Rough figures, taken from calculations and perturbed at random

{"formula": "low quartz (SiO2)", "case": "C-on-O substitution paired with C on the O sublattice at nearest-neighbour distance", "xc": "approximate HSE06", "charge-conserving binding energy for C_O(0) + C_O(0) → C_O–C_O(0) [eV]": 4.45}
{"formula": "polar orthorhombic HfO2", "case": "Mg on Hf's site next to N on O's site", "xc": "approximate HSE06", "remark": "Mg_Hf–N_O(-1) has rearranged away from the named sites; the host may rearrange around Mg_Hf–N_O(-1)", "transition level above valence band (-1/-3) [eV]": 2.43}
{"formula": "cubic In2O3", "case": "C_O-F_O pair", "xc": "approximate HSE06", "energy of the +1/-1 transition above the valence band top [eV]": 2.95}
{"formula": "InGaZnO4", "sg": "P2/m", "case": "In vacancy next to a missing O atom, an ordered alloy", "xc": "approximate HSE06", "energy of the 0/-1 transition above the valence band top [eV]": 0.98}
{"formula": "hafnon, HfSiO4", "case": "Si_Hf-V_O pair", "xc": "approximate HSE06", "remark": "some electrons of v_O(-3) may be the host's own", "binding energy with the Fermi level at the conduction band's bottom [eV]": -1.34}
{"formula": "monoclinic ZrO2", "case": "vacant Zr site next to one Ge atom in place of a host Zr atom", "xc": "approximate HSE06", "remark": "the host may rearrange around Ge_Zr–v_Zr(0); the host may rearrange around Ge_Zr–v_Zr(-2)", "thermodynamic 0/-2 level above the valence band [eV]": 2.08}
{"formula": "ZnO", "case": "vanadium hopping between interstitial positions, doubly positive, unpaired electrons: 3", "xc": "approximate r2SCAN meta-GGA", "remark": "In r2SCAN a form with the displaced host atom further from the guest, or the host further rearranged, lies up to 0.2 eV below the lowest compact form; At the lowest form or the saddle a carrier is only weakly bound, and spreads over much of the supercell", "migration barrier within the (0 0 1) plane [eV]": 1.18}
{"formula": "anatase TiO2", "case": "nearest-neighbor pair of interstitial hydrogen and niobium substituting for titanium", "xc": "approximate HSE06", "binding energy in the neutral charge state [eV]": -0.61}
{"formula": "zinc-blende GaAs", "case": "Mg on Ga's site next to a vacancy of Ga", "xc": "approximate HSE06", "remark": "Mg_Ga–v_Ga can rearrange into a lower defect", "position of the -2/-3 level above the VBM [eV]": 0.96}
{"formula": "rhombohedral LaAlO3", "case": "complex of Hf in place of one Al atom and N on the O site", "xc": "approximate HSE06", "remark": "Hf_Al–N_O(+5) is lower with its parts further apart; Hf_Al–N_O(+5) may not be converged; Hf_Al–N_O(+4) has rearranged away from the named sites; Hf_Al–N_O(+4) may not be converged", "transition level above valence band (+5/+4) [eV]": 0.14}
{"formula": "diamond", "case": "nearest-neighbour pair of the O-on-C substitution and substitutional O on the C site", "xc": "approximate HSE06", "thermodynamic charge transition level (+1/0) from the valence band [eV]": 1.98}
{"formula": "C-type Sc2O3", "case": "complex of substitutional N on the O site and a vacancy left by a missing Sc atom at nearest-neighbour separation", "xc": "approximate HSE06", "complex binding energy, N_O(+2) + v_Sc(0) → N_O–v_Sc(+2) [eV]": 4.8}